{"formula": "tetragonal Nb₅Se₄ (110) on tetragonal Sr₂ZnN₂ (001)", "xc": "ML-r²SCAN+rVV10 with HSE06 band edges", "remark": "this method failed a lab check", "n-type Schottky barrier [eV]": 0.74}
{"formula": "orthorhombic Cu₂GeTe₃ (121) on trigonal Si₃N₄ (101̄0)", "xc": "ML-r²SCAN+rVV10 with HSE06 band edges", "remark": "this method failed a lab check", "n-type Schottky barrier [eV]": 4.31}
{"formula": "P63/mmc Tc(10-10) on Pmn21 Cu3AsS4(010)", "xc": "ML-r²SCAN+rVV10 with HSE06 band edges", "remark": "this method failed a lab check", "n-type Schottky barrier [eV]": 0.49}
{"formula": "orthorhombic Ag₃Sn (100) on orthorhombic Ca₂Si (001)", "xc": "ML-r²SCAN+rVV10 with HSE06 band edges", "remark": "this method failed a lab check", "n-type Schottky barrier [eV]": 0.52}
{"formula": "β-MoTe₂ (001) on hexagonal BeO (101̄0)", "xc": "ML-r²SCAN+rVV10 with HSE06 band edges", "remark": "this method failed a lab check", "n-type Schottky barrier [eV]": 5.58}
{"formula": "Fm-3m TbAs(100) on Fd-3m La2Hf2O7(110)", "xc": "ML-r²SCAN+rVV10 with HSE06 band edges", "remark": "this method failed a lab check; 4f levels left out", "n-type Schottky barrier [eV]": 2.13}
{"formula": "Fm-3m Au(111) on R-3 ZnPdF6(01-12)", "xc": "ML-r²SCAN+rVV10 with HSE06 band edges", "remark": "this method failed a lab check", "n-type Schottky barrier [eV]": 0.53}
{"formula": "hexagonal NbAu₂ (112̄0) on 4H SiC (101̄0)", "xc": "ML-r²SCAN+rVV10 with HSE06 band edges", "remark": "this method failed a lab check", "n-type Schottky barrier [eV]": 1.76}
{"formula": "rutile-type RuO₂ (100) on rhombohedral RbSmS₂ (0001)", "xc": "ML-r²SCAN+rVV10 with HSE06 band edges", "remark": "this method failed a lab check; 4f levels left out", "n-type Schottky barrier [eV]": 2.92}
{"formula": "C2/m Ni3Sn4(001) on I-4 ZnIn2Te4(100)", "xc": "ML-r²SCAN+rVV10 with HSE06 band edges", "remark": "this method failed a lab check", "n-type Schottky barrier [eV]": 0.88}
{"formula": "hcp Er (0001) on monoclinic As₂Te₃ (100)", "xc": "ML-r²SCAN+rVV10 with HSE06 band edges", "remark": "this method failed a lab check; 4f levels left out", "n-type Schottky barrier [eV]": 0.23}
{"formula": "hexagonal Be (0001) on hexagonal CaAgAs (101̄0)", "xc": "ML-r²SCAN+rVV10 with HSE06 band edges", "remark": "this method failed a lab check", "n-type Schottky barrier [eV]": -0.02}
{"formula": "inverse perovskite Ti₃InN (111) on cubic CdF₂ (111)", "xc": "ML-r²SCAN+rVV10 with HSE06 band edges", "remark": "this method failed a lab check", "n-type Schottky barrier [eV]": 0.20}
{"formula": "orthorhombic Ni₂Si (001) on tetragonal ZnF₂ (110)", "xc": "ML-r²SCAN+rVV10 with HSE06 band edges", "remark": "this method failed a lab check", "n-type Schottky barrier [eV]": 1.49}
{"formula": "A15 W (100) on hexagonal CdSe (112̄0)", "xc": "ML-r²SCAN+rVV10 with HSE06 band edges", "remark": "this method failed a lab check", "n-type Schottky barrier [eV]": -0.17}
{"formula": "Cmcm Nb2B3(010) on Pnna GeAsSe(001)", "xc": "ML-r²SCAN+rVV10 with HSE06 band edges", "remark": "this method failed a lab check", "n-type Schottky barrier [eV]": 1.23}
{"formula": "cubic LiZn (100) on tetragonal WO₃ (001)", "xc": "ML-r²SCAN+rVV10 with HSE06 band edges", "remark": "this method failed a lab check", "n-type Schottky barrier [eV]": -0.87}
{"formula": "P63/m Nb3S4(10-10) on I4/mmm OsAl2(001)", "xc": "ML-r²SCAN+rVV10 with HSE06 band edges", "remark": "this method failed a lab check", "n-type Schottky barrier [eV]": 0.36}
{"formula": "hexagonal Hf (0001) on orthorhombic LaYO₃ (100)", "xc": "ML-r²SCAN+rVV10 with HSE06 band edges", "remark": "this method failed a lab check", "n-type Schottky barrier [eV]": 1.70}
{"formula": "B2 NdHg (100) on orthorhombic SrZrO₃ (010)", "xc": "ML-r²SCAN+rVV10 with HSE06 band edges", "remark": "this method failed a lab check; 4f levels left out", "n-type Schottky barrier [eV]": 0.51}
{"formula": "α-Al (111) on trigonal Te (101̄0), coincidence cell 2", "xc": "ML-r²SCAN+rVV10 with HSE06 band edges", "remark": "this method failed a lab check", "n-type Schottky barrier [eV]": 0.32}
{"formula": "P63/mmc MnBi(10-10) on Ia-3 Lu2O3(110)", "xc": "ML-r²SCAN+rVV10 with HSE06 band edges", "remark": "this method failed a lab check", "n-type Schottky barrier [eV]": 2.16}
{"formula": "cubic Sr₃SnO (110) on monoclinic SrNb₂O₆ (101)", "xc": "ML-r²SCAN+rVV10 with HSE06 band edges", "remark": "this method failed a lab check", "n-type Schottky barrier [eV]": 0.18}
{"formula": "fcc Cu (100) on cubic RuSi (110)", "xc": "ML-r²SCAN+rVV10 with HSE06 band edges", "remark": "this method failed a lab check", "n-type Schottky barrier [eV]": 0.48}
{"formula": "orthorhombic NiGe (001) on trigonal SiO₂ (101̄0), coincidence cell 2", "xc": "ML-r²SCAN+rVV10 with HSE06 band edges", "remark": "this method failed a lab check", "n-type Schottky barrier [eV]": 3.87}
{"formula": "hexagonal NbAu₂ (101̄0) on tetragonal SrS₂ (112)", "xc": "ML-r²SCAN+rVV10 with HSE06 band edges", "remark": "this method failed a lab check", "n-type Schottky barrier [eV]": 1.06}
{"formula": "face-centered cubic Ag (111) on hexagonal MnTe (101̄0), coincidence cell 2", "xc": "ML-r²SCAN+rVV10 with HSE06 band edges", "remark": "this method failed a lab check", "n-type Schottky barrier [eV]": 0.61}
{"formula": "tetragonal Sr₂Nb₅O₉ (001) on cubic ZnTe (100)", "xc": "ML-r²SCAN+rVV10 with HSE06 band edges", "remark": "this method failed a lab check", "n-type Schottky barrier [eV]": 0.56}
{"formula": "Fm-3m Al(100) on Pna21 LiB3O5(210)", "xc": "ML-r²SCAN+rVV10 with HSE06 band edges", "remark": "this method failed a lab check", "n-type Schottky barrier [eV]": 2.68}
{"formula": "orthorhombic FeAl₆ (001) on wurtz-stannite Cu₂MgSiSe₄ (110)", "xc": "ML-r²SCAN+rVV10 with HSE06 band edges", "remark": "this method failed a lab check", "n-type Schottky barrier [eV]": 0.97}
{"formula": "hexagonal Pt₂Si₃ (101̄0) on C-type Lu₂O₃ (110)", "xc": "ML-r²SCAN+rVV10 with HSE06 band edges", "remark": "this method failed a lab check", "n-type Schottky barrier [eV]": 1.85}
{"formula": "WC-type ZrTe (101̄0) on cubic HfPdSn (100)", "xc": "ML-r²SCAN+rVV10 with HSE06 band edges", "remark": "this method failed a lab check", "n-type Schottky barrier [eV]": 0.23}